Co₁₁Ni₂WO₁₆ in C2/m was studied in ML-r2SCAN, where its bulk over shear modulus equals 2.76.
Within ML-r2SCAN, BaMn2O6 in P-31m is found to have a bulk over shear modulus of 3.46.